Estimates, from a fitted model

Columns: ML-estimated modulus of compression [GPa]; ML-estimated characteristic Debye temperature [kelvin]; ML-estimated Young's modulus [GPa]; ML-estimated volume per atom [Å³ per atom]; ML-estimated thermal conductivity k [W/(m K)]
SiTe3, 18, 149, 24, 32.7, 1.53
Cs2.96Rb0.04Sb, 13, 108, 14, 48.0, 0.438
PrGdO3, 140, 388, 170, 15.10, 2.11
GaAlF6, 34, 518, 110, 11.27, 7.7
GdMg3.5Al1.5, 53, 332, 75, 22.8, 16.4
BaTi2NiO6, 140, 466, 180, 11.85, 1.99
V5CB2 [I4/mcm], 250, 778, 430, 10.18, 40.1
Zn2SnPt2O8, 170, 361, 160, 11.48, 4.37
SmRh0.94Cd0.06Al4Si2, 100, 421, 140, 17.96, 18.1
LiCl2, 16, 238, 20, 21.2, 1.55
Ge2TeO, 29, 192, 37, 22.6, 1.76
VCl5, 10, 169, 15, 26.2, 1.28
HfNbYAu, 110, 212, 110, 21.2, 15.3
Sc0.57Zr0.43F3.1, 57, 399, 100, 16.93, 5.7
Sr0.6Ba0.4Sn5, 41, 176, 45, 28.8, 9.6
Hf2BSe, 160, 339, 220, 16.58, 21.9